These calculated values have been blurred a little, so none is exact.

Within approximate HSE06, the complex binding energy (neutral defects, positive means attraction) for F incorporated on the S sublattice adjacent to F incorporated on the S sublattice (F(S)–F(S)) in 2H-MoS2 comes to about -0.2 eV.
The short answer is that the approximate r2SCAN complex binding energy ((P(S)–Se(S))′ from P(S)′ + Se(S)×, positive means attraction) for Se incorporated on the S sublattice adjacent to P incorporated on the S sublattice (Se(S)–P(S)) in molybdenite (MoS2) (P6_3/mmc) (remark: P_S–Se_S(-1) has its parts in two layers) is -0.06 eV.
Approximate HSE06 predicts the ΔE_seg (GaN bulk → interface) for interfacial In occupying Al or Ga lattice sites in the Al0.25Ga0.75N/GaN(0001) heterostructure (areal density 2.85 × 10¹⁴ cm⁻²) to be 0.0 eV.
For an In vacancy defect adjacent to Mo incorporated on the In sublattice (Vac(In)–Mo(In)) in bixbyite In2O3 (Ia-3) (remark: at or just beyond a band edge in HSE06), we find the approximate PBE0 (-1/0) level's depth below the conduction band minimum to be about 0.40 eV.
The approximate HSE06 value of the migration energy barrier along the [0 1 0] direction for interstitial As (As(i)) diffusion in β-Ga2O3 (q=+3) is 0.75 eV.
Question: For P-31m Ta2N(0001) on R3m MoS2(0001) (remark: this method failed a lab check: work of separation), what is the work of separation in approximate r2SCAN+rVV10? Answer: 3.39 J m⁻².
Here the CBO (As2Te3 − Si3Ge) for monoclinic As2Te3(001)/tetragonal Si3Ge(110) [diamond structure (100)] is given by approximate r2SCAN+rVV10 with HSE06 band edges as 0.5 eV.
The predicted segregation energy at the most favourable site for the Mo host with Na solute at T = 550 K, using approximate r2SCAN, is -1.4 eV.
In this work, the bulk-to-site segregation energy for the phosphorus dopant replacing germanium at site 3 of atomic plane 2 (coordinated by 1 Ge and 3 Si) at the interface between Si0.5Ge0.5 and amorphous Ti0.33(Si,Ge)0.67, sample 3 at the approximate r2SCAN (Ansatz, on VASP's structure) level is about -0.51 eV.
Estimated electron Schottky barrier shift ΔφBn for the Sn-doped a-Ti0.50Si0.50/Si contact (wide sample 10, dopant on Si site 10 in the film, next to 4 Ti + 3 Si) (approximate HSE06 with spin–orbit coupling (Ansatz)): about 0.1 eV.
If you need the complex binding energy ((P(Si)–P(Si))′′ from P(Si)′ + P(Si)′, positive means attraction) for P incorporated on the Si sublattice adjacent to P incorporated on the Si sublattice (P(Si)–P(Si)) in beta-Si3N4, approximate HSE06 gives 0.63 eV.
If approximate r2SCAN is used for an interstitial Cu atom adjacent to Al incorporated on the Hf sublattice (Cu(i)–Al(Hf)) in baddeleyite-type HfO2, the resulting (+2/+3) level relative to the valence band maximum is about -0.37 eV.
The table lists the approximate r2SCAN (0/+2) level relative to the valence band maximum for an As vacancy defect adjacent to C incorporated on the As sublattice (Vac(As)–C(As)) in zinc-blende AlAs as 0.2 eV.
For the monoclinic ZrSe3(001)/trigonal SrMg2As2(0001) interface, the approximate r2SCAN+rVV10 work of separation is 0.75 J m⁻².
What does approximate HSE06 give for the E(impurity at interface) − E(impurity in bulk Si) of Sb in place of Ge or Si at the interface of Si0.5Ge0.5 on Si(110) (1.19×10¹⁴ per cm²) (remark: the alloy is an ordered stand-in)? 0.05 eV.
Evaluating the CBO (GeBi2Te4 − In2Se3-tet) for 1L-GeBi2Te4/1L-In2Se3-tet with approximate r2SCAN+rVV10 with HSE06 band edges gives about -0.73 eV.
In the approximate r2SCAN description of an interstitial H atom adjacent to an O vacancy defect (H(i)–Vac(O)) in bixbyite Sc2O3 (remark: the atom fills the vacancy), the (+1/+3) level relative to the valence band maximum is about 1.3 eV.
For the Ta host with Nb solute at T = 900 K, the approximate r2SCAN segregation energy at the most favourable site is -0.09 eV.
